amorphous Si0.7Zr0.3O2 on Ge by ML-r²SCAN with hybrid band edges (remark: a learned potential made the glass; this method failed a lab check) => electron barrier 3.67 eV
GaN covered by amorphous Ba0.7Al0.3O1.15 by ML-r²SCAN with hybrid band edges (remark: a learned potential made the glass; this method failed a lab check) => electron barrier 1.42 eV
4H-SiC covered by amorphous B0.6Al0.4O0.91N0.39 by ML-r²SCAN with hybrid band edges (remark: a learned potential made the glass; this method failed a lab check) => electron barrier 2.09 eV
InGaP2 covered by amorphous Mg0.8Ga0.2O1.1 by ML-r²SCAN with hybrid band edges (remark: a learned potential made the glass; this method failed a lab check) => electron barrier 1.05 eV
amorphous Ga2O3 on InGaSb2 by ML-r²SCAN with hybrid band edges (remark: a learned potential made the glass; this method failed a lab check) => electron barrier 0.71 eV
amorphous Ti0.6Hf0.4O1.71N0.19 on GaN by ML-r²SCAN with hybrid band edges (remark: a learned potential made the glass; this method failed a lab check) => electron barrier 0.67 eV
amorphous Ta1O1.82N0.45 on GaN by ML-r²SCAN with hybrid band edges (remark: a learned potential made the glass; this method failed a lab check) => electron barrier 0.81 eV
Ge7Sn covered by amorphous Mg2Ta2O7 by ML-r²SCAN with hybrid band edges (remark: a learned potential made the glass; this method failed a lab check) => electron barrier 2.76 eV
GaN covered by amorphous Ba0.6Sm0.4O1.2 by ML-r²SCAN with hybrid band edges (remark: a learned potential made the glass; this method failed a lab check; 4f levels left out) => electron barrier 1.05 eV
GaN covered by amorphous Al0.5Bi0.5O0.33N0.78 by ML-r²SCAN with hybrid band edges (remark: a learned potential made the glass; this method failed a lab check) => electron barrier 0.21 eV
Si covered by amorphous Hf0.7In0.3O1.85 by ML-r²SCAN with hybrid band edges (remark: a learned potential made the glass; this method failed a lab check) => electron barrier 0.52 eV
amorphous Hf0.6Ca0.4O1.6 on SiGe by ML-r²SCAN with hybrid band edges (remark: a learned potential made the glass; this method failed a lab check) => electron barrier 2.17 eV
4H-SiC covered by amorphous B0.6Tb0.4O1.5 by ML-r²SCAN with hybrid band edges (remark: a learned potential made the glass; this method failed a lab check; 4f levels left out) => electron barrier 1.69 eV
amorphous Al0.6Si0.4O1.7 on Ge7Sn by ML-r²SCAN with hybrid band edges (remark: a learned potential made the glass; this method failed a lab check) => electron barrier 3.92 eV
InAlAs2 covered by amorphous Ge0.6Sc0.4O1.8 by ML-r²SCAN with hybrid band edges (remark: a learned potential made the glass; this method failed a lab check) => electron barrier 1.04 eV
GaN covered by amorphous ScYO3 by ML-r²SCAN with hybrid band edges (remark: a learned potential made the glass; this method failed a lab check) => electron barrier 1.55 eV
GaN covered by amorphous Ge0.6Hf0.4O1.4 by ML-r²SCAN with hybrid band edges (remark: a learned potential made the glass; this method failed a lab check) => electron barrier 1.37 eV
amorphous Ti0.9Zr0.1O1.71N0.19 on Ge by ML-r²SCAN with hybrid band edges (remark: a learned potential made the glass; this method failed a lab check) => electron barrier 0.97 eV
4H-SiC covered by amorphous Al0.6Mg0.4O1.3 by ML-r²SCAN with hybrid band edges (remark: a learned potential made the glass; this method failed a lab check) => electron barrier 0.69 eV
monolayer MoTe2 covered by amorphous Ho0.9Ge0.1O1.55 by ML-r²SCAN with hybrid band edges (remark: a learned potential made the glass; this method failed a lab check; 4f levels left out) => electron barrier 2.57 eV
monolayer WS2 covered by amorphous La0.8Al0.2O1.5 by ML-r²SCAN with hybrid band edges (remark: a learned potential made the glass; this method failed a lab check) => electron barrier 3.41 eV
GaN covered by amorphous Si0.8Sc0.2O1.63P0.18 by ML-r²SCAN with hybrid band edges (remark: a learned potential made the glass; this method failed a lab check) => electron barrier 3.83 eV
amorphous Al0.6Ca0.4O1.3 on 4H-SiC by ML-r²SCAN with hybrid band edges (remark: a learned potential made the glass; this method failed a lab check) => electron barrier 0.65 eV
GaN covered by amorphous PbZrO3 by ML-r²SCAN with hybrid band edges (remark: a learned potential made the glass; this method failed a lab check) => electron barrier 0.50 eV